{"compound": "monoclinic cobalt diphosphide (CoP₂)", "space_group": "P2₁/c, #14", "system": "(100) surface plane, from the bulk band edges", "method": "ML-HSE06", "ionization energy [eV]": 5.53}
{"compound": "orthorhombic Ca₂O₄V (010)", "space_group": "Cmce, #64", "system": "from the bulk band edges", "method": "ML-r²SCAN", "ionization energy [eV]": 2.68}
{"compound": "AuAlWO6", "space_group": "Pmma", "system": "(211) surface, from the bulk band edges", "method": "ML-r²SCAN", "ionization energy [eV]": 7.72}
{"compound": "monoclinic Ag₄BCd₄Ga₃Se₁₂ (111)", "space_group": "P2₁/m, #11", "system": "from the bulk band edges", "method": "ML-r²SCAN+rVV10", "ionization energy [eV]": 5.63}
{"compound": "ThGeBi2TeO9", "space_group": "P-1", "system": "(11-1) surface, from the bulk band edges", "method": "ML-HSE06", "ionization energy [eV]": 6.41}
{"compound": "tetragonal tin (Sn)", "space_group": "P4₃2₁2, #96", "system": "(100) surface plane, from the bulk band edges", "method": "ML-HSE06", "ionization energy [eV]": 4.70}
{"compound": "monoclinic C₈H₁₄N₂O₅ (130)", "space_group": "Cc, #9", "system": "from the bulk band edges", "method": "ML-HSE06", "ionization energy [eV]": 6.83}
{"compound": "monoclinic IrO₆Sr₂Ta (101̄)", "space_group": "C2/m, #12", "system": "from the bulk band edges", "method": "ML-r²SCAN+U", "ionization energy [eV]": 4.69}